# Estimates from a network trained on simulations for possibly hypothetical materials

Na7Sc2U3In2Br21 in P21/m | ML-HSE06 | optical permittivity ε_opt 3.72